Estimates from a network trained on simulations for materials that may not exist (not first-principles results).

Calculations on BaC₂N₂O₂ (space group R3c) with ML-DFT (r2SCAN) yield a static permittivity of 8.4.
With ML-r²SCAN and r²SCAN+rVV10, we obtain for RaSnOSe (space group Pnma) a static permittivity of 15.4.
Calculations on Co₂O₁₁Se₂V₂ (space group P2₁/m) with ML-r²SCAN+U and HSE06 yield a static permittivity of 9.9.
With ML-r²SCAN+U and HSE06, we obtain for GaNdO₄Sr (space group P2₁/c) a static permittivity of 15.8.
With ML-r²SCAN and HSE06, we obtain for HfMgO₇Si₂ (space group Imma) a static permittivity of 16.2.
With ML-DFT (r2SCAN), we obtain for ordered SrMg₂Sn₃As₄.₅P₁.₅ (space group P2₁/c) a static permittivity of 17.6.
With ML-r²SCAN+U and HSE06, we obtain for CrGeO₅Y (space group Pbam) a static permittivity of 12.0.
With ML-r²SCAN+U and HSE06, we obtain for Gd₅O₁₂Pu₂ (space group I4/mmm) a static permittivity of 16.4.
Calculations on O₉P₂V₂ (space group Pbcn) with ML-r²SCAN+U and HSE06 yield a static permittivity of 8.2.
With ML-DFT (r2SCAN), we obtain for SrLa3MgAlO8 (space group Amm2) a static permittivity of 31.9.
With ML-DFT (r2SCAN), we obtain for CeO₄Th (space group R3̄m) a static permittivity of 24.7.
With ML-DFT (r2SCAN), we obtain for MoSe3 (space group Pnma) a static permittivity of 12.6.
With ML-r²SCAN+U and HSE06, we obtain for CrO₄Sr₂ (space group P2₁/c) a static permittivity of 15.5.
With ML-r²SCAN and r²SCAN+rVV10, we obtain for GeS₅Sr₄ (space group I4) a static permittivity of 26.9.
Calculations on K₂MoO₂Se₂ (space group C2/c) with ML-r²SCAN and r²SCAN+rVV10 yield a static permittivity of 6.8.
Calculations on O₁₁Sb₃Y₃ (space group P2/c) with ML-DFT (r2SCAN) yield a static permittivity of 22.7.
With ML-r²SCAN and r²SCAN+rVV10, we obtain for Ag₃S₄Sb (space group I4̄3m) a static permittivity of 11.7.
With ML-DFT (r2SCAN), we obtain for BeSe₅Zn₄ (space group I4̄m2) a static permittivity of 9.2.
With ML-r²SCAN and r²SCAN+rVV10, we obtain for Bi₆Cs₆I₄₅Rb₉Tl₄ (space group P3̄m1) a static permittivity of 10.4.
Calculations on Al₂N₄Sr₃ (space group Pnna) with ML-DFT (r2SCAN) yield a static permittivity of 19.3.
Calculations on BeHg₂S₃ (space group Cc) with ML-r²SCAN and r²SCAN+rVV10 yield a static permittivity of 17.1.
With ML-hybrid DFT (HSE06), we obtain for O₁₉Ta₇Y (space group P6̄c2) a static permittivity of 36.8.
With ML-r²SCAN+rVV10, we obtain for Mg₂S₃Sr (space group Fdd2) a static permittivity of 8.8.
With ML-r²SCAN+rVV10, we obtain for C₁₅H₈BrCl₂FO (space group Pc) a static permittivity of 3.97.
Calculations on SmYO3 (space group Pnma) with ML-PBE0 yield a static permittivity of 31.5.
Calculations on ordered GaAsSe₀.₇₅S₂.₂₅ (space group Cmc2₁) with ML-r²SCAN and r²SCAN+rVV10 yield a static permittivity of 17.5.
Calculations on BaO₂ (space group C2/c) with ML-DFT (r2SCAN) yield a static permittivity of 14.2.
With ML-DFT (r2SCAN), we obtain for PbSnTe₂ (space group Pmmm) a static permittivity of 204.
With ML-HSEsol, we obtain for ordered Mg₀.₄Zn₀.₆Se₀.₂S₀.₈ (space group I4̄m2) a static permittivity of 7.3.
With ML-r²SCAN+U, with HSE06's ε∞, we obtain for Ga₂MoO₆Sc (space group C2/c) a static permittivity of 10.6.
With ML-r²SCAN+U and HSE06, we obtain for Na2MgMn2O6 (space group C2/m) a static permittivity of 10.1.
Calculations on ZnSiSb2 (space group I-42d) with ML-r²SCANh yield a static permittivity of 14.0.